compound	space group	theory	result
antifluorite Li6CoO4	-	ML-HSE06 hybrid DFT	electronic permittivity 3.03
TlYSe2	R-3m	ML-HSE06 hybrid DFT	electronic permittivity 7.13
cryolite-type Na3ScF6	-	ML-HSE06 hybrid DFT	electronic permittivity 1.95
EuLuCuS3	Cmcm	ML-r2SCAN meta-GGA	electronic permittivity 7.50
Sr2FeAsO6	Fm-3m	ML-r²SCAN+U	electronic permittivity 4.84
C10H18O2	P21	ML-r2SCAN meta-GGA	electronic permittivity 2.42
WTeO6	Imma	ML-r2SCAN meta-GGA	electronic permittivity by r2SCAN 4.87
FrCu(BrO2)3	P2/m	ML-HSE06 hybrid DFT	electronic permittivity 3.19
Mn2Sc2O7	Fd-3m	ML-HSE06 hybrid DFT	electronic permittivity 6.27
Cs2Bi2Ga2O7	P-3m1	ML-HSE06 hybrid DFT	electronic permittivity 3.19
Ba11Sc6NiN14	R3	ML-r2SCAN meta-GGA	electronic permittivity by r2SCAN 6.88
GaSbAs2	P63mc	ML-HSE06 hybrid DFT	electronic permittivity 11.4
Y2Be2O5	C2/c	ML-r2SCAN meta-GGA	electronic permittivity 3.80
K3NaRe2O9	C2	ML-HSE06 hybrid DFT	electronic permittivity 2.70
Ca4Ga2Si15O37	P-4b2	ML-r2SCAN meta-GGA	electronic permittivity by r2SCAN 2.54
Na2SeO4	Cmcm	ML-r2SCAN meta-GGA	electronic permittivity 2.42